Rough figures, taken from calculations and perturbed at random

approximate HSE06 predicts that C_Ga–Mn_Ga in GaN has a transition level above valence band (+3/+2) of 0.15 eV.
approximate HSE06 gives Al_Si–S_O in quartz (SiO₂) (P3₂21) (remark: Al_Si–S_O(+3) may not be converged) a transition level above valence band (+3/+2) of 0.47 eV.
approximate HSE06 gives Al_Zr–C_O in monoclinic ZrO₂ (P2₁/c) a transition level above valence band (+3/+2) of 2.96 eV.
approximate HSE06 gives N_O–Y_Al in α-Al₂O₃ a transition level above valence band (+1/0) of 1.26 eV.
approximate HSE06 predicts that Be_B–Mg_B in h-BN (P6₃/mmc) (remark: Be_B–Mg_B(+2) can rearrange into a lower defect; the host may rearrange around Be_B–Mg_B(+1)) has a transition level above valence band (+2/+1) of 0.46 eV.
approximate HSE06 gives Mg_Ga–Mg_Ga in beta-Ga₂O₃ (C2/m) a transition level above valence band (-1/-2) of 0.39 eV.
approximate HSE06 gives S_O–Zr_Hf in monoclinic HfO₂ a transition level above valence band (+4/+2) of 1.39 eV.
approximate HSE06 gives Ca_Y–Hf_Y in bixbyite Y₂O₃ (remark: at or just beyond a band edge in HSE06) a transition level above valence band (-1/-2) of 5.75 eV.